Estimates, from a fitted model

# ML-estimated hardness [GPa]; ML-estimated room-temperature thermal conductivity [W/(m K)]; ML-estimated formation enthalpy [eV/atom]
BaDyAgTe2Se (Cmcm) | 1.8, 0.76, -1.5
Ca3Tl5 | 1.1, 25, -0.43
Co7N3 | 7.5, 4.1, 0.02
Cu3In | 2.9, 120, -0.06
Co2PtS | 3.5, 3.7, -0.27
ErTaRu (Im-3m) | 4.8, 26, -0.36
Ir2SB | 10, 17, -0.35
Co2WSi4 | 12, 26, -0.35